Near room temperature, the ML-estimated Poisson ratio of Er₂Fe₆Gd₆O₂₅Sr₄ is 0.32.